Estimates for ideal, clean interfaces

ML-estimated r2SCAN+rVV10 predicts that tetragonal TiSb2 (110) deposited on cubic NaBr (100) (remark: this method failed a lab check: work of separation) has a work of separation of 0.28 J m⁻². ML-estimated r2SCAN+rVV10 predicts that tetragonal SnO (001) deposited on cubic CsPbCl3 (100) has a work of separation of 0.31 J m⁻². ML-estimated r2SCAN+rVV10 gives cubic LuPd (111) deposited on hexagonal Ti3Al (0001) a work of separation of 3.1 J m⁻². ML-estimated r2SCAN+rVV10 predicts that cubic HoMg (100) deposited on trigonal SrZn2As2 (10-11) (remark: this method failed a lab check: work of separation) has a work of separation of 1.73 J m⁻². ML-estimated r2SCAN+rVV10 predicts that the RuO2 (101)/Co (0001) interface (remark: this method has passed no lab check, and failed one on pairs that react) has a work of separation of 3.03 J m⁻². ML-estimated r2SCAN+rVV10 gives cubic ScPd3 (110) deposited on orthorhombic BaTiO3 (100) (remark: this method failed a lab check: work of separation) a work of separation of 2.09 J m⁻². ML-estimated r2SCAN+rVV10 predicts that tetragonal La2BiO2 (101) deposited on rhombohedral RbDyS2 (0001) (remark: this method failed a lab check: work of separation) has a work of separation of 0.64 J m⁻². ML-estimated r2SCAN+rVV10 gives Fm-3m ScAs(100) on P4/mmm TiAl(001) a work of separation of 3.71 J m⁻². ML-estimated r2SCAN+rVV10 gives tetragonal TiAl3 (101) deposited on tetragonal Hf3Si2 (110) a work of separation of 3.95 J m⁻². ML-estimated r2SCAN+rVV10 gives hexagonal AuSn (10-11) deposited on cubic CoSi (100) a work of separation of 2.05 J m⁻². ML-estimated r2SCAN+rVV10 gives rhombohedral LiPb (01-12) deposited on cubic AcH2 (110) a work of separation of 1.03 J m⁻². ML-estimated r2SCAN+rVV10 gives orthorhombic CaNb2O4 (011) deposited on tetragonal SnO2 (110) a work of separation of 2.26 J m⁻². ML-estimated r2SCAN+rVV10 gives hexagonal Tc (0001) deposited on monoclinic Nb2Se (001) a work of separation of 2.42 J m⁻². ML-estimated r2SCAN+rVV10 predicts that I-4 Ni3P(110) on Fd-3m TiW(111) [bcc (111)] has a work of separation of 4.27 J m⁻². ML-estimated r2SCAN+rVV10 predicts that orthorhombic CrB (021) deposited on tetragonal KN3 (112) (remark: this method failed a lab check: work of separation) has a work of separation of 0.51 J m⁻². ML-estimated r2SCAN+rVV10 predicts that P63/mmc TaS2(0001) on P-3m1 Ge2Sb2Te5(0001) (remark: this method failed a lab check: work of separation) has a work of separation of 0.35 J m⁻². ML-estimated r2SCAN+rVV10 gives Fm-3m ThN(111) on I41/amd Sn(101) a work of separation of 2.69 J m⁻². ML-estimated r2SCAN+rVV10 predicts that tetragonal Mg2NF (100) deposited on tetragonal PbTiO3 (100) has a work of separation of 1.69 J m⁻². ML-estimated r2SCAN+rVV10 gives tetragonal V3B2 (100) deposited on tetragonal AgGaS2 (101) (remark: this method failed a lab check: work of separation) a work of separation of 3.04 J m⁻². ML-estimated r2SCAN+rVV10 gives orthorhombic TiB (001) deposited on cubic NbFeSb (110) (remark: this method failed a lab check: work of separation) a work of separation of 3.51 J m⁻². ML-estimated r2SCAN+rVV10 predicts that orthorhombic Ru2Si (001) deposited on tetragonal Ba4Sb2O (001) (remark: this method failed a lab check: work of separation) has a work of separation of 1.6 J m⁻². ML-estimated r2SCAN+rVV10 predicts that hexagonal Ti (0001) deposited on cubic Ti3AlC (111) has a work of separation of 5.49 J m⁻². ML-estimated r2SCAN+rVV10 gives the rutile-structured SiO2 (110)/Pt (111) interface (remark: this method failed a lab check: a work of adhesion's change between two substrates) a work of separation of 0.73 J m⁻². ML-estimated r2SCAN+rVV10 predicts that P63/mmc Ta3AlC2(0001) on Pm-3m ScRh3(111) has a work of separation of 5.22 J m⁻². ML-estimated r2SCAN+rVV10 predicts that cubic LuPd (110) deposited on tetragonal CuAlTe2 (110) (remark: this method failed a lab check: work of separation) has a work of separation of 1.61 J m⁻². ML-estimated r2SCAN+rVV10 predicts that orthorhombic Nb3B4 (001) deposited on cubic BaF2 (110) (remark: this method failed a lab check: work of separation) has a work of separation of 0.81 J m⁻². ML-estimated r2SCAN+rVV10 gives Pm-3n V3Si(111) on C2/c LaNbO4(010) (remark: this method failed a lab check: work of separation) a work of separation of 1.68 J m⁻². ML-estimated r2SCAN+rVV10 predicts that Fm-3m Co2MnGe(110) on R-3m NaHF2(01-12) (remark: this method failed a lab check: work of separation) has a work of separation of 0.49 J m⁻². ML-estimated r2SCAN+rVV10 predicts that cubic HfW2 (110) deposited on cubic LaCd (110) has a work of separation of 3.25 J m⁻². ML-estimated r2SCAN+rVV10 predicts that tetragonal ZrH2 (101) deposited on tetragonal AgGaS2 (103) (remark: this method failed a lab check: work of separation) has a work of separation of 1.38 J m⁻². ML-estimated r2SCAN+rVV10 gives the Ti2N (110)/Cu3Au (111) interface (remark: this method has passed no lab check, and failed one on pairs that react) a work of separation of 3.21 J m⁻². ML-estimated r2SCAN+rVV10 gives the Ta2B (101)/Pt3Sn (111) interface (remark: this method has passed no lab check, and failed one on pairs that react) a work of separation of 4.37 J m⁻².